Machine-learning estimates for possibly hypothetical materials (not simulated directly).

We ran ML-r2SCAN meta-GGA on TiCoAuIn (space group F-43m) and found that its interband contribution to ε_2 at 1 eV is 32. We ran ML-r2SCAN meta-GGA on FeNiRh₂Au₆ (space group #160) and found that its interband contribution to ε_2 at 1 eV is 46. We ran ML-r2SCAN meta-GGA on Y₅Zn₁₂Sn₂Pt₂Au₃ (space group #194) and found that its interband contribution to ε_2 at 1 eV is 43. When Zr₄Co₃P₈ (space group #115) is calculated with ML-r2SCAN meta-GGA, the interband contribution to ε_2 at 1 eV is 36. We ran ML-r2SCAN meta-GGA on LaMn₂Ag₄F₁₄ (space group #164) and found that its interband contribution to ε_2 at 1 eV is 0.56. When Sc2NbPt9 (space group P-62m) is calculated with ML-r2SCAN meta-GGA, the interband contribution to ε_2 at 1 eV is 26. We ran ML-r2SCAN meta-GGA on YV₆Ge₆ (space group #191) and found that its interband contribution to ε_2 at 1 eV is 41. When V₃Pt₂ (space group #139) is calculated with ML-r2SCAN meta-GGA, the interband contribution to ε_2 at 1 eV is 47. When Ti₂In₅ (space group #127) is calculated with ML-r2SCAN meta-GGA, the interband contribution to ε_2 at 1 eV is 37. When Zr₁₂TaIn₃ (space group #123) is calculated with ML-r2SCAN meta-GGA, the interband contribution to ε_2 at 1 eV is 51. We ran ML-r2SCAN meta-GGA on Fe₁₁Ru (space group #71) and found that its interband contribution to ε_2 at 1 eV is 29. We ran ML-r2SCAN meta-GGA on TbZn3Cu13Ge2 (space group P-42m) and found that its interband contribution to ε_2 at 1 eV is 54. When TiTa₃Cr₈ (space group #160) is calculated with ML-r2SCAN meta-GGA, the interband contribution to ε_2 at 1 eV is 31. We ran ML-r2SCAN meta-GGA on Bi₂V₃S₆ (space group #193) and found that its interband contribution to ε_2 at 1 eV is 13. When La₂Ag₁₂Mg₅ (space group #25) is calculated with ML-r2SCAN meta-GGA, the interband contribution to ε_2 at 1 eV is 44. We ran ML-r2SCAN meta-GGA on Cu₅In (space group #12) and found that its interband contribution to ε_2 at 1 eV is 6. When Cr₅PSe₆ (space group #83) is calculated with ML-r2SCAN meta-GGA, the interband contribution to ε_2 at 1 eV is 10. We ran ML-r2SCAN meta-GGA on K₂Mg₆Al₄CrRh₉ (space group #123) and found that its interband contribution to ε_2 at 1 eV is 31. We ran ML-r2SCAN meta-GGA on Sc₃CuAu₅ (space group #193) and found that its interband contribution to ε_2 at 1 eV is 32. When ZrRhCuAl (space group #216) is calculated with ML-r2SCAN meta-GGA, the interband contribution to ε_2 at 1 eV is 25. We ran ML-r2SCAN meta-GGA on YSc₄Zn₃₃Fe₁₀ (space group #156) and found that its interband contribution to ε_2 at 1 eV is 47. We ran ML-r2SCAN meta-GGA on SeSn (space group P-3m1) and found that its interband contribution to ε_2 at 1 eV is 7. We ran ML-r2SCAN meta-GGA on SrGe4 (space group I4/mmm) and found that its interband contribution to ε_2 at 1 eV is 17. We ran ML-r2SCAN meta-GGA on SrPt₃Ga₂ (space group #191) and found that its interband contribution to ε_2 at 1 eV is 32.